# Predictions of a model fitted to DFT for known or invented materials (not calculations)

[ML-DFT-r2SCAN] Ca6Bi2In [Immm]: cohesive energy of the solid = 2.89 eV/atom
[ML-DFT-r2SCAN] Nb3Mn2Zn [P4/mmm]: cohesive energy of the solid = 4.43 eV/atom
[ML-r2SCAN+rVV10] VFe3SbP3 [R-3m]: cohesive energy of the solid = 4.47 eV/atom
[ML-DFT-r2SCAN] SrRhPtSn2 [P4/nmm]: cohesive energy of the solid = 4.67 eV/atom
[ML-DFT-r2SCAN] KNa2RhH6 [P-3m1]: cohesive energy of the solid = 2.64 eV/atom
[ML-DFT-r2SCAN] CaV2As2 [I4/mmm]: cohesive energy of the solid = 4.24 eV/atom
[ML-r2SCAN+rVV10] RbAgSnTe3 [P21/m]: cohesive energy of the solid = 2.97 eV/atom
[ML-DFT-r2SCAN] La6Ge3RuPt3 [R3]: cohesive energy of the solid = 5.52 eV/atom